# Machine-learning estimates for possibly hypothetical materials (not calculations)

L12 Rh3Hf(210) was studied in ML-DFT-r2SCAN, where its vacuum work function equals 4.32 eV.
Mg migration by the interstitial mechanism in MgSiAs2 (space group I-42d) (charge: 2, path: the easiest) was studied in ML-HSE06 on a learned potential's paths, where its activation energy for migration equals 0.29 eV.
InAcO3 (space group Pnma, No. 62) was studied in ML-r2SCANh, where its ε_inf equals 4.21.
Zn4Au3Cu(01-18) (space group R-3m, No. 166) was studied in an ML model of the study of adsorption in HSE06 (starting from r2SCAN's structures), where its ΔE_ads(CO) at the HSE06 level equals -0.33 eV.